Crystal, Space group, Theory, Predicted band gap Eg [eV]
Cs4U5O16Cl2, "P21/c, monoclinic", ML-hybrid DFT (HSE06), 3.52